ML estimates for real and hypothetical materials (not simulated directly).

ML-r2SCAN+rVV10 run on CsKCd2Bi2Pb2Cl16 [P-1, triclinic] finished: hole mass = 2.79 m_e
ML-DFT-r2SCAN run on Ag3CuHf2O6 [P63] finished: hole mass = 4.0 m_e
ML-DFT-r2SCAN run on Eu2ScBi3Cl2O8 [P212121, orthorhombic] finished: hole mass = 5.6 m_e
ML-DFT-r2SCAN run on TlNpO2(CO3) [P63/mmc, hexagonal] finished: hole mass = 36 m_e
ML-r2SCAN+rVV10 run on CsNaLi6Si8O20 [Pm] finished: hole mass = 11.3 m_e
ML-r2SCAN+rVV10 run on BaSrIn2Ga2I16 [I212121] finished: hole mass = 2.65 m_e
ML-r2SCAN+rVV10 run on C12H14N2O3 [P-1] finished: hole mass = 9.0 m_e
ML-r2SCAN+rVV10 run on Ba4TeSeO2 [P2/m, monoclinic] finished: hole mass = 0.84 m_e
ML-r2SCAN+rVV10 run on manganese(II) arsenate [P21/c, monoclinic] finished: hole mass = 7.2 m_e
ML-r2SCAN+rVV10 run on Ca8AuSb5 [I-4] finished: hole mass = 0.83 m_e
ML-r2SCAN+rVV10 run on N12H5Cl5 [P-1, triclinic] finished: hole mass = 7.9 m_e
ML-r2SCAN+rVV10 run on PtAs2S6 [R3] finished: hole mass = 1.47 m_e
ML-DFT-r2SCAN run on Sr7ZrSi6O21 [R-3, rhombohedral] finished: hole mass = 10.3 m_e
ML-r2SCAN+U run on NaCrZr2F11 [P-1, triclinic] finished: hole mass = 26.5 m_e
ML-r2SCAN+rVV10 run on C10H8Cl2Fe [C2/c, monoclinic] finished: hole mass = 30.3 m_e
ML-r2SCAN+U run on Ba6Ni5O15 [R32, rhombohedral] finished: hole mass = 16.5 m_e
ML-r2SCAN, averaged at 300 K, over all directions run on CdCo4O5 [I-4m2, tetragonal] finished: mean hole mass = 3.3 mₑ
ML-r2SCAN+U run on NiPd2F8 [C2/m] finished: hole mass = 4.7 m_e
ML-DFT-r2SCAN run on K2NaSbO4 [P2/m, monoclinic] finished: hole mass = 3.8 m_e
ML-r2SCAN+rVV10 run on RaP [Pbca] finished: hole mass = 0.83 m_e
ML-DFT-r2SCAN run on Ga3B8Os2Rh3 [C2/c, monoclinic] finished: hole mass = 0.68 m_e
ML-r2SCAN+rVV10 run on Cr(HF2)F4 [C2/m, monoclinic] finished: hole mass = 10.4 m_e
ML-HSE06 with spin-orbit coupling where it matters, averaged at 300 K, over all directions run on MgCdS2 [Pna21, orthorhombic], carriers: holes finished: mean hole mass in HSE06 = 1.60 mₑ
ML-r2SCAN+U run on MnCuSi4W2O16 [Cmmm] finished: hole mass = 5.7 m_e
ML-DFT-r2SCAN run on NaAg3Te2 [R-3m, rhombohedral] finished: hole mass = 0.50 m_e
ML-DFT-r2SCAN run on Ca2NpAmO6 [Fm-3m, cubic] finished: hole mass = 3.06 m_e
ML-r2SCAN+rVV10 run on Ba3YSb3 [C2/c] finished: hole mass = 0.49 m_e
ML-r2SCAN+rVV10 run on Li3LaAc2Te6 [P42/mnm, tetragonal] finished: hole mass = 0.75 m_e
ML-DFT-r2SCAN run on Ca2Mn3Ag9N4O9F19 [P-1, triclinic] finished: hole mass = 13.2 m_e
ML-r2SCAN+rVV10 run on Cs3ThSe3S2 [R3m, rhombohedral] finished: hole mass = 1.80 m_e
ML-r2SCAN+U run on LaMgCrSnO6 [Pnma, orthorhombic] finished: hole mass = 4.7 m_e
ML-DFT-r2SCAN run on Ho2TiS5 [Pnma, orthorhombic] finished: hole mass = 0.69 m_e